Predictions of a model fitted to DFT for possibly hypothetical materials

Ga2ZrO5 in P2/c, (010) surface, from the bulk band edges by ML-HSE06 → VBM depth below vacuum 8.42 eV
Na2CdGeS4 in I-42m, (102) slab, from the bulk band edges by ML-r2SCAN → VBM depth below vacuum 5.65 eV
CaAl2SiO6 in Cc, (010) surface, from the bulk band edges by ML-r2SCAN → VBM depth below vacuum 7.70 eV
La2Y2Sc3GaO12 in I212121, (102) slab, from the bulk band edges by ML-r2SCAN+rVV10 → VBM depth below vacuum 5.73 eV
KYFeCl6 in C2, (010) surface, from the bulk band edges by ML-HSE06 → VBM depth below vacuum 6.50 eV
Y2Ge4CN6 in P21/c, (001) slab, from the bulk band edges by ML-r2SCAN → VBM depth below vacuum 5.38 eV
ThHg2CdTe4 in I-42m, (001) surface, from the bulk band edges by ML-HSE06 → VBM depth below vacuum 5.22 eV
B3AsSe2 in P3m1, (01-13) slab, from the bulk band edges by ML-r2SCAN+rVV10 → VBM depth below vacuum 5.08 eV
PbGa2O4 in Ama2, (311) slab, from the bulk band edges by ML-r2SCAN → VBM depth below vacuum 7.08 eV
KInP2O7 (potassium indium pyrophosphate) in P21/c, (001) slab, from the bulk band edges by ML-HSE06 → VBM depth below vacuum 8.59 eV
BaRaBe4Zn2O6F4 in R32, (0001) slab, from the bulk band edges by ML-r2SCAN → VBM depth below vacuum 5.15 eV
YLuPb2CO3 in P-3m1, (0001) slab, from the bulk band edges by ML-HSE06 → VBM depth below vacuum 4.29 eV
NaMoP2O7 in P21/c, (22-1) surface, from the bulk band edges by ML-r2SCAN+U → VBM depth below vacuum 6.16 eV
Ba3Lu2Te6 in I4/mmm, (103) slab, from the bulk band edges by ML-r2SCAN → VBM depth below vacuum 4.16 eV
Mo2W2SO9 in P-1, (110) slab, from the bulk band edges by ML-HSE06 → VBM depth below vacuum 6.13 eV
Li4Ba3Si2N6 in C2/m, (001) slab, from the bulk band edges by ML-r2SCAN → VBM depth below vacuum 1.72 eV
Ni2O3 (nickelic oxide) in R-3, (0001) slab, from the bulk band edges by ML-HSE06 → VBM depth below vacuum 6.16 eV
SrMn2O4 in Pbcm, (100) slab, from the bulk band edges by ML-HSE06 → VBM depth below vacuum 3.89 eV
C30H36S4 in Cmc21, (021) slab, from the bulk band edges by ML-HSE06 → VBM depth below vacuum 5.24 eV
C12H12I3N2Sb in P-1, (11-1) slab, from the bulk band edges by ML-HSE06 → VBM depth below vacuum 5.80 eV
Sr3Cu2Fe2O5Te2 in I4/mmm, (001) slab, from the bulk band edges by ML-r2SCAN → VBM depth below vacuum 4.93 eV
Sr3GdRhO6 in R-3c, (0001) slab, from the bulk band edges by ML-HSE06 → VBM depth below vacuum 4.49 eV
PoF4 (polonium(IV) fluoride) in Pmn21, (120) slab, from the bulk band edges by ML-HSE06 → VBM depth below vacuum 9.70 eV
LiMnB2O5 in P21/c, (010) slab, from the bulk band edges by ML-r2SCAN+U → VBM depth below vacuum 6.64 eV
AgInO2 (silver indium oxide) in P63/mmc, (10-11) slab, from the bulk band edges by ML-r2SCAN → VBM depth below vacuum 5.04 eV
AgVF6 in Fm-3m, (100) surface, from the bulk band edges by ML-HSE06 → VBM depth below vacuum 8.56 eV
SrTi4(PO4)6 in R-3, (10-14) slab, from the bulk band edges by ML-r2SCAN → VBM depth below vacuum 7.92 eV
TiP2O7 (titanium diphosphate) in P63/m, (11-20) slab, from the bulk band edges by ML-r2SCAN → VBM depth below vacuum 10.23 eV
Be2Zn3SeS4 in I-4m2, (100) slab, from the bulk band edges by ML-HSE06 → VBM depth below vacuum 6.60 eV
YSc9Zn2In4Te22 in Cm, (11-2) slab, from the bulk band edges by ML-HSE06 → VBM depth below vacuum 5.12 eV
BaMo2O6 in C2/m, (11-1) slab, from the bulk band edges by ML-HSE06 → VBM depth below vacuum 5.72 eV
La2Po2O7 in Fd-3m, (110) slab, from the bulk band edges by ML-r2SCAN → VBM depth below vacuum 4.55 eV